Rough figures, taken from calculations and perturbed at random

We ran approximate HSE06 on F in place of one O atom paired with substitutional N on the O sublattice in zircon, ZrSiO4 and found that its transition level for +1/0 relative to the VBM is 1.91 eV.

We ran approximate HSE06 on Se at a site normally held by S with the Re_Mo substitutional defect as its nearest neighbour in molybdenite (MoS2) (P63/mmc) and found that its position of the +1/0 level above the VBM is 1.17 eV.

We ran approximate HSE06 on a vacancy of O next to a vacancy of Zr in HfZrO4 (Pc) (an ordered alloy) (remark: the host may rearrange around v_O–v_Zr(0)) and found that its (0/-2) level measured from the valence band maximum is 1.23 eV.

We ran approximate HSE06 on N on the O sublattice and one Ga atom in place of a host Al atom side by side in corundum (Al2O3) and found that its transition level above valence band (+1/0) is 0.92 eV.

When Mg on B's site next to a vacancy of B in bulk hexagonal BN is calculated with approximate HSE06 (remark: Mg_B–v_B(+1) can rearrange into a lower defect; Mg_B–v_B(0) can rearrange into a lower defect; Mg_B–v_B(0) has rearranged away from the named sites; Mg_B–v_B can rearrange into a lower defect), the transition level above valence band (+1/0) is 0.76 eV.

We ran approximate HSE06 on P replacing a Si atom next to Ti on the Hf site in zircon-type HfSiO4 (remark: P_Si–Ti_Hf(-5) may not be converged) and found that its thermodynamic -3/-5 level above the valence band is 7.14 eV.

We ran approximate HSE06 on a complex of substitutional Cl on the O sublattice and Ga on the Zr site in monoclinic ZrO2 and found that its transition level above valence band (0/-2) is 4.59 eV.

When substitutional S on the C sublattice beside substitutional Ge on the Si sublattice in 4H-SiC is calculated with approximate HSE06, the E(+1/0) − E_VBM is 2.93 eV.

When the nearest-neighbour configuration of Mg on the C sublattice and Si at a site normally held by C in diamond is calculated with approximate HSE06, the location of ε(0/-1) above the valence band edge is 4.66 eV.

We ran approximate HSE06 on substitutional In on the Hf site in the first coordination shell of one Mg atom in place of a host Hf atom in monoclinic HfO2 (remark: the host may rearrange around In_Hf–Mg_Hf(+1); the host may rearrange around In_Hf–Mg_Hf(0)) and found that its (+1/0) level measured from the valence band maximum is -0.05 eV.

We ran approximate HSE06 on the Zn_Al-Zr_Al complex in wurtzite AlN and found that its +1/0 charge-state transition energy above the VBM is 0.48 eV.

When a vacant Ga site in In0.5Ga0.5As, with In and Ga in alternate (001) planes (the real alloy is mostly random) is calculated with approximate HSE06 (remark: v_Ga can rearrange into a lower defect), the ε(-1/-2) above the valence band maximum is 0.08 eV.

We ran approximate HSE06 on an empty Zn lattice site immediately neighbouring a vacant Zn site in zinc-blende ZnS (remark: v_Zn–v_Zn(+1) can rearrange into a lower defect; the host may rearrange around v_Zn–v_Zn(+1); v_Zn–v_Zn(0) can rearrange into a lower defect; v_Zn–v_Zn can rearrange into a lower defect) and found that its thermodynamic +1/0 level above the valence band is 0.15 eV.

When magnesium at a gallium site beside beryllium in place of one gallium atom in wurtzite GaN (P63mc) is calculated with approximate HSE06, the -1/-2 thermodynamic level (from VBM) is 0.6 eV.

When the Hf_Ga-N_O pair in beta-Ga2O3 (C2/m) is calculated with approximate HSE06, the transition level above valence band (+1/0) is 1.64 eV.

We ran approximate HSE06 on the first-neighbour pair formed by a vacancy on the O sublattice and a vacancy on the O sublattice in crystalline InGaZnO4, with Ga and Zn ordered in rows and found that its thermodynamic charge transition level (+2/0) from the valence band is 2.73 eV.